This document contains no calculations or measurements, only machine-learned estimates of what each named method would give. Some random noise has been added.

Estimated impurity-modified work of separation for an interface holding an amount of C equivalent to 0.81 ML between Ru(0001) and baddeleyite-type HfO2(111) (remark: not checked against measurements) (ML-predicted r2SCAN): 0.3 J/m2.
System: Ag(001) bonded to V2C(110) (ζ-Fe2N structure) with 1.4e15 atoms/cm² of Si in between (remark: not checked against measurements); functional: ML-predicted r2SCAN; relaxed work of separation (impurity left on the energetically preferred surface): about 1.6 J/m2.
The table lists the ML-predicted r2SCAN relaxed adhesion energy (work per area to split the interface, minimized over which surface keeps the impurity) for a film of W(110) on TiSi-ended Ti5Si3(10-11) (Mn5Si3 structure) with H impurities at 9.8e14 cm⁻² at the interface (remark: not checked against measurements) as 3.0 J/m².
For a system consisting of the Ni(111)/Al2O3(100) (β-gallia structure) interface after the addition of a sheet density of 6.1e14 Cl atoms per cm² (remark: this method failed a lab check: a work of adhesion's change between two substrates), the ML-predicted r2SCAN+rVV10 relaxed work of separation (impurity left on the energetically preferred surface) is about 0.38 J/m2.
Based on ML-predicted r2SCAN, the relaxed separation work (lower of the values for leaving the impurity on the film or on the substrate) for a layer of Al(001) on a substrate of C49-type TiSi2(001) with an amount of S equivalent to 3/4 ML sandwiched between them (remark: not checked against measurements) is estimated at 0.58 J/m2.
The predicted relaxed film-substrate work of separation for Cu(111) on TiSi-ended Mn5Si3-type Ti5Si3(0001) with 1/3 ML of Cl where the two meet (remark: this method has passed no lab check, and failed one on pairs that react), using ML-predicted r2SCAN+rVV10, is about 0.72 J/m².
We report the ML-predicted r2SCAN+rVV10 impurity-modified work of separation for RuAl(110) in contact with orthorhombic perovskite-type LaScO3(001) across an interface containing Si impurities at 1.4e15 cm⁻² (remark: this method failed a lab check: a work of adhesion's change between two substrates) as 1.83 J/m2.
The interfacial work of separation (both surfaces relaxed, impurity retained by the one that binds it more strongly) for the K(110)/GaN(10-10) (wurtzite structure) boundary decorated with a sheet density of 1.1e15 Si atoms per cm² (remark: this method failed its lab check), according to ML-predicted r2SCAN+rVV10, is about 1.2 J/m2.
